compound; space group; case; method; remark; result
C₁₃H₁₂O₄; P2₁; -; ML-r2SCAN+rVV10; -; formation energy per atom -0.24 eV/atom
Mg₃N₄SiSr; I4₁/a; Ni-for-Mg substitution, in the growth that favours it most; ML-r2SCAN with HSE06 band edges; further charges may be stable; formation energy for EF in the middle of the band gap 1.61 eV
B₂H₂In₂O₁₈P₄Rb₂; P1̄; (120) face, from the bulk band edges; ML-DFT-r2SCAN; -; ionisation energy 7.74 eV
In0.5625Ga0.4375P/InSb on GaSb(110); -; -; ML-HSE06 + SOC; this method failed a lab check; conduction band offset Ec(second layer) − Ec(first layer) 0.59 eV